Surrogate-model predictions

When B on Hf's site next to B on Hf's site in HfO2 (Pca21) is calculated with surrogate HSE06 hybrid DFT, the pair binding energy (energy released on pairing) for n-type limit, E_F = E_c is -0.1 eV.